Predictions of a model fitted to DFT for real and hypothetical materials.

We ran ML-r2SCAN on Sm4AsS3 [C2/m] (remark: 4f levels left out) and found that its estimated energy band gap is 0.00 eV.
We ran ML-r2SCAN on Nb2MnMo [R3m] and found that its estimated energy band gap is 0.00 eV.
When C in W at 500 K is calculated with ML-r2SCAN, the Gibbs free energy of grain boundary segregation is -2.85 eV.
When Ba3SrZn2 [P4mm] is calculated with ML-r2SCAN+rVV10, the ΔHf is -0.13 eV atom⁻¹.